tetragonal Ag$_5$Al$_2$Si (I4/mmm, tetragonal); ML-r2SCAN; solar absorptance of an opaque sample: 26.0 %
InGa5Sn (P4/mmm); ML-r2SCAN; solar absorptance of an opaque sample: 10.9 %
orthorhombic YSn$_2$Si$_5$ (Immm, orthorhombic); ML-r2SCAN; solar absorptance of an opaque sample: 34.7 %
hexagonal RuAg$_2$Ge (P6$_3$/mmc, hexagonal); ML-r2SCAN; solar absorptance of an opaque sample: 44.2 %